crystal & symmetry & method & result \\
\hline
YbAu$_2$Si$_2$ & I4/mmm & ML-DFT-r2SCAN & plasma frequency 4.8 eV \\
Ba3Pd4Zn2In2 & P-3m1 & ML-DFT-r2SCAN & plasma frequency 3.8 eV \\
CrMnRuSb & F-43m & ML-DFT-r2SCAN & plasma frequency 2.6 eV \\
Zr$_3$Ni$_6$Ga$_2$ & Im$\bar{3}$m & ML-DFT-r2SCAN & plasma frequency 2.2 eV \\
Ba$_2$MgVAg$_2$ & Fmm2 & ML-DFT-r2SCAN & plasma frequency 2.1 eV \\
CaMg$_2$In & F$\bar{4}$3m & ML-DFT-r2SCAN & plasma frequency 5.4 eV \\
V$_2$MoPd & Cmmm & ML-DFT-r2SCAN & plasma frequency 4.2 eV \\
Ba$_2$NiSn$_3$ & Cm & ML-DFT-r2SCAN & plasma frequency 2.3 eV \\
SrRu$_8$Cu$_4$ & I4/mmm & ML-DFT-r2SCAN & plasma frequency 3.8 eV \\
Sr$_2$Pt$_2$Ru$_3$ & C2/m & ML-DFT-r2SCAN & plasma frequency 3.2 eV \\
Ti$_5$Mn$_6$AlTc$_2$ & P2$_1$2$_1$2 & ML-DFT-r2SCAN & plasma frequency 1.8 eV \\
ScSi$_2$Ge$_2$Pd$_2$O$_3$ & R3m & ML-DFT-r2SCAN & plasma frequency 3.8 eV \\
Ce$_2$Co$_7$B$_3$ & P6/mmm & ML-DFT-r2SCAN & plasma frequency 1.9 eV \\
CaPtAl$_6$ & P4/mmm & ML-DFT-r2SCAN & plasma frequency 5.2 eV \\
La$_3$Ag$_4$Al$_2$ & C2/m & ML-DFT-r2SCAN & plasma frequency 3.1 eV \\
Hf$_9$Zr$_4$Mn$_2$Fe$_{21}$ & Fm$\bar{3}$m & ML-DFT-r2SCAN & plasma frequency 2.5 eV \\
Ti$_3$NiRhZnGa$_3$ & P$\bar{6}$ & ML-DFT-r2SCAN & plasma frequency 1.9 eV \\
Ru$_2$CoMg & Pmma & ML-DFT-r2SCAN & plasma frequency 3.9 eV \\
SrLaIn4 & P-6m2 & ML-DFT-r2SCAN & plasma frequency 2.4 eV \\
Mg3Ti2Al3ZnP7 & P4/nmm & ML-DFT-r2SCAN & plasma frequency 3.0 eV \\
Zr4ON & Imma & ML-DFT-r2SCAN & plasma frequency 3.0 eV \\
VPdSb & C2/m & ML-DFT-r2SCAN & plasma frequency 2.6 eV \\
LaY$_2$BeB$_5$ & I4mm & ML-DFT-r2SCAN & plasma energy in r2SCAN 3.7 eV \\
CePtSn & Pnma & ML-DFT-r2SCAN & plasma frequency 2.2 eV \\